Estimated by a model fitted to DFT

A magnesium substitutional on silicon paired with a tin substitutional on silicon in β-Si3N4 (P63/m) was studied in ML-estimated HSE06 (remark: shallow levels aren't counted), where its charge-state transition level (-/2-) referenced to the VBM equals 1.56 eV.
A lithium substitutional on gallium paired with a potassium interstitial in zinc-blende GaAs was studied in ML-HSE06 (remark: shallow levels aren't counted), where its charge-state transition level (0/-) referenced to the VBM equals 0.01 eV.
A lanthanum substitutional on gallium paired with a lithium substitutional on gallium in indium gallium zinc oxide (InGaZnO4) (P2/m) (an ordered alloy) was studied in ML-HSE06 (remark: shallow levels aren't counted), where its charge-state transition level (+/0) referenced to the VBM equals 0.52 eV.
A tellurium substitutional on oxygen paired with an yttrium substitutional on germanium in α-quartz GeO2 was studied in ML-predicted HSE06 (remark: shallow levels aren't counted), where its charge-state transition level (2+/+) referenced to the VBM equals 1.59 eV.
Within ML-HSE06, Ag on Ga's site next to interstitial Co in zinc-blende GaP (F-43m) (remark: shallow levels aren't counted) is found to have a charge-state transition level (0/-) referenced to the VBM of 0.49 eV.
An arsenic substitutional on oxygen paired with a manganese interstitial in α-Al2O3 was studied in estimated HSE06 (remark: shallow levels aren't counted), where its charge-state transition level (4+/3+) referenced to the VBM equals 1.16 eV.
Within surrogate HSE06, a beryllium interstitial paired with a hydrogen interstitial in tetragonal rutile SnO2 (remark: shallow levels aren't counted) is found to have a charge-state transition level (3+/+) referenced to the VBM of 2.66 eV.
Within ML-predicted HSE06, an aluminum substitutional on silicon paired with a palladium substitutional on silicon in 4H-SiC (remark: shallow levels aren't counted) is found to have a charge-state transition level (-/2-) referenced to the VBM of 1.59 eV.
Within estimated HSE06, substitutional phosphorus paired with a hydrogen interstitial in diamond (C) (remark: shallow levels aren't counted) is found to have a charge-state transition level (+/0) referenced to the VBM of 2.22 eV.
An arsenic substitutional on silicon paired with a tellurium substitutional on oxygen in alpha-quartz SiO2 was studied in ML-predicted HSE06 (remark: shallow levels aren't counted), where its charge-state transition level (2+/+) referenced to the VBM equals 0.31 eV.
Within ML-predicted HSE06, N on O's site next to Ta on Zr's site in HfZrO4 (Pc) (an ordered alloy) (remark: shallow levels aren't counted) is found to have a charge-state transition level (3+/2+) referenced to the VBM of 1.55 eV.
A germanium substitutional on zinc paired with a silicon substitutional on zinc in zinc-blende ZnSe was studied in estimated HSE06 (remark: shallow levels aren't counted), where its charge-state transition level (4+/2+) referenced to the VBM equals 0.6 eV.
Within ML-predicted HSE06, a carbon interstitial paired with a potassium interstitial in diamond cubic Si (Fd-3m) (remark: shallow levels aren't counted) is found to have a charge-state transition level (+/0) referenced to the VBM of 0.65 eV.
Within ML-estimated HSE06, a scandium substitutional on hafnium paired with a silicon substitutional on hafnium in polar orthorhombic HfO2 (Pca21) (remark: shallow levels aren't counted) is found to have a charge-state transition level (+/0) referenced to the VBM of 0.73 eV.
Hf on Ga's site next to interstitial Cl in beta-Ga2O3 (C2/m) was studied in surrogate HSE06 (remark: shallow levels aren't counted), where its charge-state transition level (2+/+) referenced to the VBM equals 2.28 eV.
A silicon substitutional on aluminum paired with a chlorine interstitial in wurtzite AlN (P63mc) was studied in estimated HSE06 (remark: shallow levels aren't counted), where its charge-state transition level (0/2-) referenced to the VBM equals 5.53 eV.
Within ML-estimated HSE06, a copper substitutional on hafnium paired with a magnesium substitutional on silicon in hafnon (HfSiO4) (remark: shallow levels aren't counted) is found to have a charge-state transition level (3-/4-) referenced to the VBM of 3.03 eV.
Within ML-HSE06, an yttrium substitutional on zirconium paired with the oxygen self-interstitial in baddeleyite (ZrO2) (remark: shallow levels aren't counted) is found to have a charge-state transition level (-/3-) referenced to the VBM of 2.65 eV.
Within estimated HSE06, a boron substitutional on beryllium paired with a tellurium substitutional on oxygen in α-BeO (remark: shallow levels aren't counted) is found to have a charge-state transition level (3+/2+) referenced to the VBM of 1.05 eV.
Within ML-predicted HSE06, a carbon substitutional on oxygen paired with a potassium substitutional on lanthanum in hexagonal La2O3 (remark: shallow levels aren't counted) is found to have a charge-state transition level (0/-) referenced to the VBM of 3.37 eV.
Within ML-predicted HSE06, a beryllium substitutional on yttrium paired with a calcium substitutional on yttrium in C-type Y2O3 (remark: shallow levels aren't counted) is found to have a charge-state transition level (+/0) referenced to the VBM of 0.9 eV.
Within ML-HSE06, a fluorine substitutional on nitrogen paired with the gallium self-interstitial in wurtzite GaN (P63mc) (remark: shallow levels aren't counted) is found to have a charge-state transition level (0/-) referenced to the VBM of 3.1 eV.
Substitutional bismuth paired with a manganese interstitial in diamond-cubic Ge was studied in estimated HSE06 (remark: shallow levels aren't counted), where its charge-state transition level (2+/+) referenced to the VBM equals 0.35 eV.
Li on Mo's site next to Sr on Mo's site in 2H-MoS2 (P63/mmc) was studied in ML-HSE06 (remark: shallow levels aren't counted), where its charge-state transition level (0/-) referenced to the VBM equals 0.21 eV.